Estimates, from a fitted model

# ML-estimated forbidden gap [electron volts]; ML-estimated volume per atom [Å³]
Zn0.71Hg0.29Te = 1.19 29.4
Sr4Nb2WO12 = 3.78 13.24
Dy₂₁Cs₆S₃₄Br = 2.38 27.4
AgS₄Tb = 2.03 21.1
cubic Zr₄As₂N₃ (Pa3̄, cubic) = 0.86 14.94
Rb₀.₅₅Cs₀.₄₅AsSe₂ = 1.81 33.1
LuGa₃O₆ = 4.73 11.28
cubic In₂AlAs₃ (F4̄3m, cubic) = 1.15 25.9